Estimated by a model fitted to DFT

formula & case & functional & complex binding energy (positive if bound) for E$_F$ at midgap [eV] \\
\hline
diamond (C) & substitutional silver dopant adjacent to a vanadium interstitial defect & ML-estimated HSE06 & 5.11 \\